Surrogate-model predictions

Ge, lithium-iron pair (Li_{i}–Fe_{Ge}); estimated HSE06; E_bind for Fe_{Ge}^× + Li_{i}^• → (Fe_{Ge}–Li_{i})^• (positive if bound) 0.19 eV
anatase (TiO2), manganese-tungsten pair (Mn_{i}–W_{Ti}); ML-predicted HSE06; E_bind for W_{Ti}^•• + Mn_{i}^• → (W_{Ti}–Mn_{i})^••• (positive if bound) 0.09 eV
InGaZnO4 (P2/m), Te on O's site next to Y on Ga's site, an ordered alloy; ML-HSE06; E_bind for EF at the CBM (positive if bound) 0.17 eV
monoclinic HfO2 (P21/c), P on O's site next to Ta on Hf's site; ML-HSE06; E_bind for P_{O}′ + Ta_{Hf}′ → (P_{O}–Ta_{Hf})′′ (positive if bound) 0.34 eV
beta-Si3N4 (P6_3/m), tantalum-oxygen pair (Ta_{Si}–O_{N}); ML-predicted HSE06; E_bind for O_{N}′ + Ta_{Si}^• → (O_{N}–Ta_{Si})^× (positive if bound) 2.11 eV
rhombohedral LaAlO3, zinc-sulfur pair (Zn_{Al}–S_{O}); ML-estimated HSE06; E_bind for S_{O}^× + Zn_{Al}′ → (S_{O}–Zn_{Al})′ (positive if bound) 0.33 eV
CdTe, silicon-nitrogen pair (Si_{Te}–N_{Te}); estimated HSE06; E_bind for N_{Te}′ + Si_{Te}′′ → (N_{Te}–Si_{Te})′′′ (positive if bound) -0.38 eV
molybdenite (MoS2) (P6_3/mmc), sodium-hydrogen pair (Na_{i}–H_{i}); estimated HSE06; E_bind for H_{i}′ + Na_{i}^• → (H_{i}–Na_{i})^× (positive if bound) 0.83 eV
cubic Sc2O3 (Ia-3), K on Sc's site next to interstitial vanadium (V, which isn't a vacancy); surrogate HSE06; E_bind for neutral pair from neutral constituents (positive if bound) 6.77 eV
alpha-SnO (P4/nmm), Cl on O's site next to Li on Sn's site; surrogate HSE06; E_bind for Cl_{O}^• + Li_{Sn}′ → (Cl_{O}–Li_{Sn})^× (positive if bound) 0.64 eV
θ-Al2O3, hafnium-calcium pair (Hf_{Al}–Ca_{Al}); ML-HSE06; E_bind for Ca_{Al}′ + Hf_{Al}′ → (Ca_{Al}–Hf_{Al})′′ (positive if bound) -0.11 eV
low quartz (SiO2), carbon-arsenic pair (C_{i}–As_{Si}); ML-estimated HSE06; E_bind for As_{Si}′ + C_{i}^× → (As_{Si}–C_{i})′ (positive if bound) 2.03 eV